# Machine-learning estimates for possibly hypothetical materials

Q: What does ML-r2SCAN give for a neutral calcium monovacancy in CaHg7Se8 (F-43m, No. 216) (Ca-rich)?
A: The formation energy is 5.19 eV.

Q: What does ML-r2SCAN give for a neutral silicon monovacancy in Cu4PdSi2S7 (P1, No. 1) (Si-rich)?
A: The formation energy is 3.46 eV.